Calculated results with some random noise added

| Crystal | Symmetry | System | Method | Remark | Result |
|---|---|---|---|---|---|
| β-Ga2O3 | - | Ti_Ga-H_i pair | approximate HSE06 | - | E_B (neutral) 0.55 eV |
| wurtzite GaN | P63mc | nearest-neighbor pair of interstitial Be and substitutional Fe on the Ga sublattice | approximate HSE06 | - | pair binding energy (Fe_Ga(-1) + Be_i(+2) + e⁻ → Fe_Ga–Be_i(0)) 1.24 eV |
| beta-Si3N4 | P63/m | complex of Mg on the Si site and interstitial O | approximate HSE06 | Mg_Si–O_i(0) can rearrange into a lower defect; Mg_Si–O_i can rearrange into a lower defect | binding energy of the 0 complex 1.32 eV |
| hexagonal La2O3 | - | Sr on La's site next to interstitial H | approximate HSE06 | - | binding energy of the -2 complex -0.17 eV |